As₂₆Ge₉Si₁₁S₄₀Se₁₄ glass / ML-r²SCAN+D3 (remark: a learned potential made the glass) / estimated electronic gap not counting tail states: 2.0 eV
As₄₂Si₁₆Ga₃₁Se₁₁ glass / ML-HSE (remark: a learned potential made the glass) / estimated electronic gap not counting tail states: 2.0 eV
Ge₁₄Te₈₆ glass / ML-r²SCAN+D3 (remark: a learned potential made the glass) / estimated electronic gap not counting tail states: 0.9 eV
As₃₇Sb₂₄Se₃₉ glass / ML-HSE (remark: a learned potential made the glass) / estimated electronic gap not counting tail states: 1.7 eV
Al₀.₈₉Mg₀.₁₁O₀.₇₆₈N₀.₄₅₁ glass / ML-HSE (remark: a learned potential made the glass) / estimated band gap including tail states: 3.7 eV
95.3SiO₂-3.7Ta₂O₅-1Y₂O₃ glass (mol%) / ML-HSE (remark: a learned potential made the glass) / estimated band gap including tail states: 5.9 eV
amorphous As72Ti28 oxynitride with 19% N / ML-r²SCAN (remark: a learned potential made the glass) / estimated band gap including tail states: 2.1 eV
Al₀.₆₅Si₀.₃₅O₀.₈₇₃N₀.₅₃₅ glass / ML-HSE (remark: a learned potential made the glass) / estimated band gap including tail states: 4.2 eV
Ge₁₂S₈₈ glass / ML-r²SCAN+D3 (remark: a learned potential made the glass) / estimated electronic gap not counting tail states: 2.5 eV
Si₀.₅₂Ta₀.₄₈O₁.₄₁₅N₀.₅₅ glass / ML-HSE (remark: a learned potential made the glass) / estimated band gap including tail states: 3.4 eV
Si₀.₆₅Al₀.₃₅O₁.₅₆₄N₀.₁₇₄ glass / ML-r²SCAN (remark: a learned potential made the glass) / estimated band gap including tail states: 4.0 eV
amorphous Si70Y23Al7 oxide / ML-r²SCAN (remark: a learned potential made the glass) / estimated band gap including tail states: 4.8 eV
72.2SiO₂-9.5Al₂O₃-8.9Sc₂O₃-9.5TiO₂ glass (mol%) / ML-HSE (remark: a learned potential made the glass) / estimated band gap including tail states: 4.8 eV
42.9Sc₂O₃-57.1MgO glass (mol%) / ML-r²SCAN (remark: a learned potential made the glass) / estimated band gap including tail states: 3.9 eV
amorphous La47Al23Zr16Si14 oxide / ML-HSE (remark: a learned potential made the glass) / estimated band gap including tail states: 5.3 eV
68.4MgO-17.1Al₂O₃-14.5Ta₂O₅ glass (mol%) / ML-r²SCAN (remark: a learned potential made the glass) / estimated band gap including tail states: 4.0 eV
amorphous La oxynitride with 20% N / ML-r²SCAN (remark: a learned potential made the glass) / estimated band gap including tail states: 2.4 eV
amorphous Sb9Ge9S82 / ML-HSE (remark: a learned potential made the glass) / estimated electronic gap not counting tail states: 2.7 eV
amorphous Sr51Al21Si19Sc9 oxide / ML-HSE (remark: a learned potential made the glass) / estimated band gap including tail states: 4.9 eV
amorphous La41Mg31Si28 oxide / ML-HSE (remark: a learned potential made the glass) / estimated band gap including tail states: 5.3 eV
88.9SiO₂-11.1Al₂O₃ glass (mol%) / ML-r²SCAN (remark: a learned potential made the glass) / estimated band gap including tail states: 5.0 eV
amorphous Si43Mg41Y13Sc3 oxynitride with 18% N / ML-r²SCAN (remark: a learned potential made the glass) / estimated band gap including tail states: 3.5 eV
Si₀.₉₇La₀.₀₃O₁.₆₂₂N₀.₂₄₂ glass / ML-r²SCAN (remark: a learned potential made the glass) / estimated band gap including tail states: 3.8 eV
amorphous Ge14S7Te67Se12 / ML-HSE (remark: a learned potential made the glass) / estimated electronic gap not counting tail states: 1.4 eV
Sb₂₃As₄Se₇₃ glass / ML-HSE (remark: a learned potential made the glass) / estimated electronic gap not counting tail states: 1.5 eV
66.7SiO₂-22.7Al₂O₃-10.7Sc₂O₃ glass (mol%) / ML-r²SCAN (remark: a learned potential made the glass) / estimated band gap including tail states: 4.3 eV
As₅₄Se₃₆Te₁₀ glass / ML-HSE (remark: a learned potential made the glass) / estimated electronic gap not counting tail states: 1.9 eV
Sb₁₁Si₂₀Ge₉Te₃₈Se₂₂ glass / ML-HSE (remark: a learned potential made the glass) / estimated electronic gap not counting tail states: 1.8 eV
55SiO₂-25La₂O₃-20MgO glass (mol%) / ML-r²SCAN (remark: a learned potential made the glass) / estimated band gap including tail states: 4.5 eV
amorphous Ge59La41 oxynitride with 18% N / ML-r²SCAN (remark: a learned potential made the glass) / estimated band gap including tail states: 3.2 eV
Ge₁₁Si₂₀Te₆₉ glass / ML-r²SCAN+D3 (remark: a learned potential made the glass) / estimated electronic gap not counting tail states: 1.1 eV
Ge₁₅Te₂₃Ga₆₂ glass / ML-HSE (remark: a learned potential made the glass) / estimated electronic gap not counting tail states: 1.7 eV